Neural-network predictions for possibly hypothetical materials

Calculations on the InxAl1−xP (x = 0.625)/In0.0625Ga0.9375As0.625Sb0.375 heterojunction, pseudomorphic on GaAs(110) with ML-HSE06 + SOC (remark: this method failed a lab check) yield a valence-band edge of the first layer above that of the second layer of -1.18 eV.
Calculations on the GaP/AlAs heterojunction, pseudomorphic on GaAs(001) with ML-HSE06 + SOC (remark: this method failed a lab check) yield a valence-band edge of the first layer above that of the second layer of 0.30 eV.